Estimates, from a fitted model

ML-estimated band-gap energy [electron volts]:
Cs2AgBi0.9Sb0.1Br6 2.14
LiErS2 3.59
Sr5CaY2Ag2Se10 2.24
Ba2 In1 O6 P1 3.97
Cr2 O7 Se2 3.05
Cu1.9Mn0.1HgI4 1.96
Mg0.93Cu0.07Ti2O5 2.57
Na2Cu0.7Ag0.3SbS3 1.84
Mg1 Na1 P1 [P4/nmm, tetragonal] 1.89
LiZn0.8Be0.2As 1.58
CsPbBr0.4Cl2.6 2.84
Ba1 Ge2 K1 Lu1 O7 4.87
B2 Mo1 O14 Sr8 3.35
Ba2.5Cu0.5O4 1.36
Rb2InGaSe4 2.55
SrMo0.57Te0.43O4 3.63
Mn0.7Co0.3Br2 4.00
Ga0.22As1.78Se0.3 1.16
Mo1 Nb3 O12 Rb1 Te1 2.92
As1 Ca1 Li1 S3 2.57
AsN3 3.38
CuGa0.81Cr0.19O2 2.74
Ba1 Cu1 Er1 Se3 1.99
GdTb3S6 2.07
In0.99Ni0.01TaO4 4.65
Pb0.44Ge0.56Se 0.80
Ag2 Al2 Bi2 Cl8 Se3 1.99
Ba0.8462Sr0.1493Gd0.003ZrO3 [Pnma, orthorhombic] 5.04
Al0.04Ga0.96N 3.42
CsHgSbS3 2.30
Al1 In1 La2 O6 [R-3, rhombohedral] 4.70
Na2Cr0.97Ga0.03O4 2.51